Estimated by a model fitted to DFT

Formula  Theory  Remark  Work of separation [J/m²]
tetragonal MoO2 (100) on orthorhombic Sr2Si (001)  ML-r2SCAN+rVV10  this method failed a lab check: work of separation  2.02
orthorhombic TiSi (110) on cubic TmMg (100)  ML-r2SCAN+rVV10  -  2.86